Estimates from a network trained on simulations for possibly hypothetical materials:

chalcopyrite CuBS2(110) covered by tetragonal Na2HgO2(110); ML-r2SCAN+rVV10 (remark: this method failed a lab check); work per unit area to separate the interface into two free surfaces: 0.63 J/m²
P6/mmm YCu5(10-10) on I4/mmm SrGa4(101); ML-r2SCAN+rVV10 (remark: this method failed a lab check); work per unit area to separate the interface into two free surfaces: 2.51 J/m²
P42/mnm TaO2(101) on Fm-3m NaI(110); ML-r2SCAN+rVV10 (remark: this method failed a lab check); work per unit area to separate the interface into two free surfaces: 0.57 J/m²
Pm-3m YB6(110) on R-3m Ba3Nb2O8(01-12); ML-r2SCAN+rVV10 (remark: this method failed a lab check); work per unit area to separate the interface into two free surfaces: 1.46 J/m²
cubic CaO(100) covered by cubic CsCl(110); ML-r2SCAN+rVV10 (remark: this method failed a lab check); work per unit area to separate the interface into two free surfaces: 0.31 J/m²
monoclinic NbAs2(10-1) covered by cubic MgAg(110), coincidence cell 2; ML-r2SCAN+rVV10 (remark: this method failed a lab check); work per unit area to separate the interface into two free surfaces: 1.49 J/m²
B2 YAg(110) covered by B27-TiB(001); ML-r2SCAN+rVV10 (remark: this method failed a lab check); work per unit area to separate the interface into two free surfaces: 2.99 J/m²
β′-TaRu(101) covered by cubic CaO(100); ML-r2SCAN+rVV10 (remark: this method failed a lab check); work per unit area to separate the interface into two free surfaces: 1.69 J/m²
tetragonal Cu2ZnGeSe4(101) covered by orthorhombic Na2PtO2(001); ML-r2SCAN+rVV10 (remark: this method failed a lab check); work per unit area to separate the interface into two free surfaces: 0.56 J/m²
cubic Xe(100) covered by cubic TiC(100); ML-r2SCAN+rVV10 (remark: this method failed a lab check); work per unit area to separate the interface into two free surfaces: 0.20 J/m²
hexagonal CdSe(0001)B covered by cubic Fe(110), coincidence cell 2; ML-r2SCAN+rVV10 (remark: this method failed a lab check); work per unit area to separate the interface into two free surfaces: 2.00 J/m²
cubic YSb(100) covered by orthorhombic BaCO3(001); ML-r2SCAN+rVV10 (remark: this method failed a lab check); work per unit area to separate the interface into two free surfaces: 0.50 J/m²
cubic ScAl3(111) covered by C40 NbGe2(10-11), coincidence cell 2; ML-r2SCAN+rVV10 (remark: this method failed a lab check); work per unit area to separate the interface into two free surfaces: 2.46 J/m²
cubic ZnGa2O4(100) covered by cubic ZrIr3(100); ML-r2SCAN+rVV10 (remark: this method failed a lab check); work per unit area to separate the interface into two free surfaces: 3.30 J/m²
hexagonal AlN(11-20) covered by trigonal Se(10-10); ML-r2SCAN+rVV10 (remark: this method failed a lab check); work per unit area to separate the interface into two free surfaces: 0.57 J/m²
Fm-3m CaO(100) on Pnma NiSi(111); ML-r2SCAN+rVV10 (remark: this method failed a lab check); work per unit area to separate the interface into two free surfaces: 1.52 J/m²
trigonal MgAl2C2(10-11) covered by hexagonal NbB2(11-20); ML-r2SCAN+rVV10 (remark: this method failed a lab check); work per unit area to separate the interface into two free surfaces: 2.16 J/m²
grossite CaAl4O7(11-1) covered by cubic PrB6(111); ML-r2SCAN+rVV10 (remark: this method failed a lab check); work per unit area to separate the interface into two free surfaces: 1.26 J/m²
F-43m BP(110) on F-43m TiPtSn(110); ML-r2SCAN+rVV10 (remark: this method failed a lab check); work per unit area to separate the interface into two free surfaces: 2.41 J/m²
I41/a NbO2(100) on P4/nmm SnO(001); ML-r2SCAN+rVV10 (remark: this method failed a lab check); work per unit area to separate the interface into two free surfaces: 0.42 J/m²
trigonal SiO2(10-10) covered by TiSi2(111) (Fddd); ML-r2SCAN+rVV10 (remark: this method failed a lab check); work per unit area to separate the interface into two free surfaces: 2.07 J/m²
I4/mcm Mo5Si3(110) on R-3m RbLuO2(10-14); ML-r2SCAN+rVV10 (remark: this method failed a lab check); work per unit area to separate the interface into two free surfaces: 1.31 J/m²
Fm-3m Rh(100) on Fm-3m Pt(110), fit 3; ML-r2SCAN+rVV10 (remark: this method failed a lab check); work per unit area to separate the interface into two free surfaces: 4.90 J/m²
cubic Ge(111) covered by monoclinic LuNbO4(010); ML-r2SCAN+rVV10 (remark: this method failed a lab check); work per unit area to separate the interface into two free surfaces: 0.71 J/m²
β-BeO2H2(011) covered by rock-salt TbAs(100); ML-r2SCAN+rVV10 (remark: this method failed a lab check); work per unit area to separate the interface into two free surfaces: 0.58 J/m²
orthorhombic MgSiN2(010) covered by cubic Cu3NbSe4(110), coincidence cell 2; ML-r2SCAN+rVV10 (remark: this method failed a lab check); work per unit area to separate the interface into two free surfaces: 0.84 J/m²
trirutile MgSb2O6(100) covered by rhombohedral Ti8C5(01-15); ML-r2SCAN+rVV10 (remark: this method failed a lab check); work per unit area to separate the interface into two free surfaces: 4.72 J/m²
monoclinic HfSe3(001) covered by bcc Na(100); ML-r2SCAN+rVV10 (remark: this method failed a lab check); work per unit area to separate the interface into two free surfaces: 1.21 J/m²
cuprite Cu2O(111) covered by orthorhombic CaZrO3(010); ML-r2SCAN+rVV10 (remark: this method failed a lab check); work per unit area to separate the interface into two free surfaces: 1.65 J/m²
orthorhombic Ba3P4(010) covered by cubic TiN(100); ML-r2SCAN+rVV10 (remark: this method failed a lab check); work per unit area to separate the interface into two free surfaces: 0.66 J/m²
orthorhombic AlTaO4(010) covered by orthorhombic SrSnO3(001); ML-r2SCAN+rVV10 (remark: this method failed a lab check); work per unit area to separate the interface into two free surfaces: 1.83 J/m²
cubic GeTe(111) covered by η′-Cu6Sn5(001); ML-r2SCAN+rVV10 (remark: this method failed a lab check); work per unit area to separate the interface into two free surfaces: 1.04 J/m²